Calculated results with some random noise added

Crystal; Case; Functional; Remark; Transition level ε(+1/+2) measured from the VBM [eV]
m-HfO2; Si(Hf)-Y(Hf); approximate HSE; the host may rearrange around Si_Hf–Y_Hf(+1); 0.36